Estimates for ideal, clean interfaces

When Fm-3m LaN(100) on Fm-3m SrS(100) is calculated with ML-predicted r2SCAN+rVV10, the work of separation is 0.5 J/m².
When rhombohedral MoB<sub>2</sub> (10-14) deposited on rhombohedral Ni<sub>3</sub>S<sub>2</sub> (21-31) is calculated with ML-predicted r2SCAN+rVV10, the work of separation is 2 J/m².
When Cmce CoGe2(110) on P63/mmc Ti3Al(10-10) is calculated with ML-predicted r2SCAN+rVV10, the work of separation is 4 J/m².
When P4/mmm PdHg(110) on Pm-3m ZrRh3(111) is calculated with ML-predicted r2SCAN+rVV10, the work of separation is 3 J/m².
When P4/nmm HfSiS(001) on Fm-3m ScN(100) is calculated with ML-predicted r2SCAN+rVV10 (remark: this method failed a lab check: work of separation), the work of separation is 0.6 J/m².
When a β-TeO3(0001)/rhombohedral LiCoO2(0001) junction is calculated with ML-predicted r2SCAN+rVV10, the work of separation is 2.2 J/m².
We ran ML-predicted r2SCAN+rVV10 on SnSe (010) (Cmcm) deposited on hexagonal SrAs (10-10) and found that its work of separation is 0.9 J/m².
When tetragonal TiAl<sub>3</sub> (112) deposited on TaN (10-11) (P-62m) is calculated with ML-predicted r2SCAN+rVV10, the work of separation is 3.1 J/m².
When tetragonal CoSn<sub>2</sub> (110) deposited on rutile-type IrO<sub>2</sub> (100) is calculated with ML-predicted r2SCAN+rVV10, the work of separation is 2.4 J/m².
When trigonal Sb<sub>2</sub>Te (0001) deposited on cubic CoSi (110) is calculated with ML-predicted r2SCAN+rVV10, the work of separation is 0.8 J/m².
We ran ML-predicted r2SCAN+rVV10 on cubic Mo<sub>3</sub>Ga (110) deposited on tetragonal Ta<sub>2</sub>Se (001) and found that its work of separation is 1.7 J/m².
When monoclinic Nb<sub>2</sub>Se<sub>3</sub> (10-1) deposited on cubic SrMg (110) is calculated with ML-predicted r2SCAN+rVV10, the work of separation is 1.3 J/m².
We ran ML-predicted r2SCAN+rVV10 on trigonal CaMg<sub>2</sub>Sb<sub>2</sub> (10-11) deposited on cubic ZnTe (110) and found that its work of separation is 0.3 J/m².
When hexagonal MgB<sub>2</sub> (0001) deposited on cubic Ca (100) is calculated with ML-predicted r2SCAN+rVV10, the work of separation is 3.1 J/m².
When fcc Cu (110) deposited on tetragonal AgInSe<sub>2</sub> (101) is calculated with ML-predicted r2SCAN+rVV10 (remark: this method failed a lab check: work of separation), the work of separation is 1.6 J/m².
We ran ML-predicted r2SCAN+rVV10 on cubic LaSe (100) deposited on fcc Cu (100) and found that its work of separation is 1.7 J/m².